WSe2 in P63/mmc, Cu interstitial (Cu(i)) by ML-r²SCAN+rVV10 with HSE06 band edges (remark: further charges may be stable) -> E(0/-) - E_VBM 1.59 eV
Na3LuF6 in R3, Ni-on-Na substitution (Ni(Na)) by ML-HSE06 hybrid DFT (remark: further charges may be stable) -> E(0/-) - E_VBM 7.49 eV